# Surrogate-model predictions for real and hypothetical materials

Calculations on AsYO4 (I41/amd) with ML-r2SCAN yield an average linear thermal expansivity at T = 300 K of 4 10⁻⁶/K. With ML-r2SCAN, we obtain for Ca(IO3)2 (P21) an average linear thermal expansivity at T = 300 K of 17 10⁻⁶/K. With ML-r2SCAN, we obtain for HfAg2Ge2 (I4/mmm) an average linear thermal expansivity at T = 300 K of 17 10⁻⁶/K. With ML-r2SCAN, quasi-harmonic to first order, we obtain for YAgO2 (I41/amd) an average linear CTE at 300 K (r2SCAN) of 8 10⁻⁶/K. Calculations on Sc2MgO6 (P42/mnm) with ML-r2SCAN yield an average linear thermal expansivity at T = 300 K of 6 10⁻⁶/K. With ML-r2SCAN, we obtain for Fe3Ga (Fm-3m) an average linear thermal expansivity at T = 300 K of 15 10⁻⁶/K. With ML-r2SCAN, we obtain for HfCoP (Imma) an average linear thermal expansivity at T = 300 K of 8 10⁻⁶/K. With ML-r2SCAN, we obtain for Ba3Fe2Ni5Sn8Pd3 (R3) an average linear thermal expansivity at T = 300 K of 14 10⁻⁶/K. Calculations on ZnAlPSe (R3m) with ML-r2SCAN yield an average linear thermal expansivity at T = 300 K of 6 10⁻⁶/K. With ML-r2SCAN, quasi-harmonic to first order, we obtain for NiTe (P213) an average linear CTE at 300 K (r2SCAN) of 15 10⁻⁶/K. With ML-r2SCAN, quasi-harmonic to first order, we obtain for Ni2As3 (R-3c) an average linear CTE at 300 K (r2SCAN) of 11 10⁻⁶/K. Calculations on SiBAsO6 (P1) with ML-r2SCAN, quasi-harmonic to first order yield an average linear CTE at 300 K (r2SCAN) of 6 10⁻⁶/K.